Machine-learning estimates, not calculations

RuB$_2$ (110) (Pmmn) grown on Co$_2$MnGa (110) (Fm$\bar{3}$m) / surrogate r2SCAN+rVV10 / work of separation W$_{sep}$ 4.39 J/m²
NbPd$_3$ (001) (I4/mmm) grown on PbCl$_2$ (100) (Pnma) / surrogate r2SCAN+rVV10 (remark: this method failed a lab check: work of separation) / work of separation W$_{sep}$ 1.53 J/m²
R-3m Bi(0001) on P63/mcm Nb5N6(0001) / surrogate r2SCAN+rVV10 / work of separation W$_{sep}$ 1.44 J/m²
Ru (0001) (P6$_3$/mmc) grown on La$_2$SiO$_5$ (010) (P2$_1$/c) / surrogate r2SCAN+rVV10 (remark: this method failed a lab check: work of separation) / work of separation W$_{sep}$ 1.03 J/m²
Cu$_2$ZnSnS$_4$ (100) (I$\bar{4}$) grown on SrO (100) (Fm$\bar{3}$m) / surrogate r2SCAN+rVV10 / work of separation W$_{sep}$ 0.34 J/m²
In (101)/Sn-ended Ti$_2$SnC (0001) (211 MAX type) interface / surrogate r2SCAN+rVV10 (remark: this method has passed no lab check, and failed one on pairs that react) / work of separation W$_{sep}$ 1.36 J/m²
Im-3m Fe(100) on P63/mmc Be(10-11) / surrogate r2SCAN+rVV10 / work of separation W$_{sep}$ 4.14 J/m²
BaZnF$_4$ (010) (Cmc2$_1$) grown on ScF$_3$ (110) (Pm$\bar{3}$m) / surrogate r2SCAN+rVV10 / work of separation W$_{sep}$ 0.81 J/m²
TiC (100) (Fm$\bar{3}$m) grown on ZrSiS (001) (P4/nmm) / surrogate r2SCAN+rVV10 / work of separation W$_{sep}$ 0.53 J/m²
Pm-3m LuMg(110) on P-6m2 NbN(10-10) / surrogate r2SCAN+rVV10 / work of separation W$_{sep}$ 3.48 J/m²
Ir (001)/Al-ended Ti$_2$AlN (0001) (211 MAX type) interface / surrogate r2SCAN+rVV10 (remark: this method has passed no lab check, and failed one on pairs that react) / work of separation W$_{sep}$ 5.73 J/m²
MnPt (101) (P4/mmm) grown on CuAl$_2$ (110) (I4/mcm) / surrogate r2SCAN+rVV10 / work of separation W$_{sep}$ 3.36 J/m²